Sc17TiTe6Pt2Se12 [P2/m, monoclinic] / ML-r²SCAN / imaginary part of the interband dielectric function at 1.5 eV 9.5